- PdCo₂Te₆ (P-31m, No. 162): ML-r2SCAN+rVV10 bulk modulus B0 58 GPa